Values estimated by a neural network for possibly hypothetical materials (not calculations)

Q: What does ML-r²SCAN with hybrid band edges give for the Mg₀.₈Sn₀.₂O₁.₂–Si interface (remark: a learned potential made the glass; this method failed a lab check)?
A: The conduction-band offset ΔEc (barrier for electrons) is 0.28 eV.

Task: estimate the ML-r²SCAN with hybrid band edges result for the La₀.₆Ga₀.₄O₁.₅–InGaAs₂ interface (remark: a learned potential made the glass; this method failed a lab check).
Answer: conduction-band offset ΔEc (barrier for electrons) 2.40 eV